Approximate values from a learned model for possibly hypothetical materials (not first-principles results)

Formula & Space group & Case & Functional & Remark & Result \\
\hline
Ba$_{3}$Ir$_{2}$Si$_{4}$ & C2/m, monoclinic & - & ML-r2SCAN & - & compression modulus 60 GPa \\
Ca3SbI3 & Pm-3m & at 300 K & ML-r2SCAN+rVV10 & - & lattice thermal conductivity without isotope scattering 2.02 W m⁻¹ K⁻¹ \\
(0001)-oriented Mn$_{7}$Al$_{19}$ surface & P$\bar{3}$m1, trigonal & - & ML-r2SCAN & - & surface formation energy 1.49 J m-2 \\
(10$\bar{1}$3)-oriented SrBeB surface & P6$_{3}$/mmc, hexagonal & - & ML-r2SCAN & - & work function Φ 2.54 eV \\
AlGeSbO6 & P42nm & (110) surface & ML-BEEF-vdW, on RPBE's structures & - & BEEF-vdW hydrogen adsorption energy E$_{ads}$ -1.20 eV \\
Hf$_{6}$IrIn$_{5}$ & Immm, orthorhombic & - & ML-r2SCAN & - & Drude plasma energy ħΩ_p 2.99 eV \\
dibarium silicate (Ba$_{2}$SiO$_{4}$) & Pnma, orthorhombic & (100) surface plane, from the bulk band edges & ML-r2SCAN & - & ionization potential 5.04 eV \\
HfSi on AlN(0001) & - & - & ML-r2SCAN with HSE06 band edges & this method failed a lab check & electron barrier height 2.54 eV \\
K2Rb6Ba3CaO8 & P212121 & - & ML-HSE06 & - & high-frequency dielectric constant ε$_{∞}$ 3.01 \\
crystalline Os3Rh on amorphous HfO2 with 2 O/nm² between them & - & - & ML-r2SCAN & a learned potential made the glass & unrelaxed work of adhesion 1.70 J m-2 \\
(010)-oriented BaAg$_{2}$SiS$_{4}$ surface & I222, orthorhombic & - & an ML model of the study of adsorption in HSE06 (starting from r2SCAN+rVV10's structures) & - & O adsorption energy (HSE06) 1.46 eV \\
Pm-3n V3Sn(100) on Pnma LaBO3(100) & - & - & ML-r2SCAN+rVV10 & this method failed a lab check & interfacial work of separation 1.70 J m-2 \\
(0001)-oriented Sr$_{7}$Al$_{10}$ surface & R$\bar{3}$m, rhombohedral & - & ML-r2SCAN & - & surface formation energy 0.55 J m-2 \\
BiSb$_{3}$Te$_{6}$ & P2$_{1}$/m, monoclinic & - & ML-r2SCAN+rVV10 & - & average electron effective mass 0.253 m_0 \\
Ba$_{14}$Al$_{33}$Ga$_{21}$Ir$_{8}$ & P$\bar{4}$m2, tetragonal & neutral aluminum monovacancy, Al-rich growth conditions & ML-r2SCAN & - & formation energy E$_{f}$ 0.47 eV \\
Eu2Al3In12Pt3 & R3 & (0001) surface & ML-RPBE & - & S adsorption energy (RPBE) -1.25 eV \\
Ba2SnF8 & Cm & - & ML-r2SCAN & - & effective mass (holes) 13.2 m_0 \\
(110)-oriented Sr$_{6}$IrPd surface & C2/m, monoclinic & - & an ML model of the study of adsorption in HSE06 (starting from r2SCAN+rVV10's structures) & - & O adsorption energy (HSE06) -2.03 eV \\
SrP$_{2}$ & P4$_{3}$2$_{1}$2, tetragonal & substitutional oxygen on the phosphorus site & ML-r2SCAN with HSE06 band edges & further charges may be stable & (+/0) level relative to the valence band maximum 0.80 eV \\
CdGe$_{3}$Se$_{4}$ & R3m, rhombohedral & - & ML-r2SCAN+rVV10 & - & compression modulus 38.9 GPa \\
Pd$_{3}$Y/amorphous HfO$_{2}$ stack & - & - & ML-r2SCAN & a learned potential made the glass & unrelaxed work of adhesion 2.36 J m-2 \\
amorphous Al79Zr16Hf5 oxynitride with 39% N & - & - & ML-r2SCAN & a learned potential made the glass & static relative permittivity ε$_{r}$ 12.7 \\
P63/mmc Mg(0001) on Fm-3m CaF2(111) & - & - & ML-r2SCAN+rVV10 with HSE06 band edges & this method failed a lab check & electron barrier height 2.39 eV \\
β-Al$_{0.75}$Ga$_{1.25}$O$_{3}$–β-AlGaO$_{3}$ heterointerface, (010) orientation, at the in-plane lattice constant of β-Ga$_{2}$O$_{3}$ & - & - & an ML model of a dielectric-dependent hybrid + SOC & this method failed a lab check & valence band offset E$_{v}$(first layer) − E$_{v}$(second layer) 0.03 eV \\
(01$\bar{1}$8)-oriented Nb$_{2}$TaMoB$_{4}$ surface & R$\bar{3}$m, rhombohedral & - & an ML model of the study of adsorption in HSE06 (starting from r2SCAN's structures) & - & N adsorption energy (HSE06) -1.84 eV \\
C$_{34}$H$_{22}$N$_{6}$O$_{14}$Mn$_{4}$ & P$\bar{1}$, triclinic & - & ML-r2SCAN+rVV10 & - & average electron effective mass 8.3 m_0 \\
La$_{3}$CuAl & P$\bar{6}$2m, hexagonal & - & ML-r2SCAN & - & Drude plasma energy ħΩ_p 2.49 eV \\
Ba2LuGaSe5 & Cmc21 & (010) surface, from the bulk band edges & ML-HSE06 & - & ionization potential 6.37 eV \\
Sr$_{2}$Al$_{7}$ & Cmcm, orthorhombic & - & ML-r2SCAN & - & estimated VBM–CBM gap 0.00 eV \\
Al$_{9}$Zn$_{6}$Cr$_{2}$RhO$_{24}$ & R$\bar{3}$m, rhombohedral & - & ML-r2SCAN & - & orientation-averaged linear expansion coefficient α(300 K) 5.1 ppm/°C \\
Ti$_{3}$PtC & Cmcm, orthorhombic & - & ML-r2SCAN & - & Drude plasma energy ħΩ_p 2.79 eV \\
(100)-oriented Ca$_{3}$Ni$_{2}$Te$_{2}$Rh$_{8}$ surface & I4/m, tetragonal & - & ML-r2SCAN & - & surface formation energy 1.28 J m-2 \\